Estimated by a model fitted to DFT

* TiGa3(112) [I4/mmm] deposited on FeNi3(110) [Pm-3m]: ML-r²SCAN+rVV10 work of separation 4.24 J/m²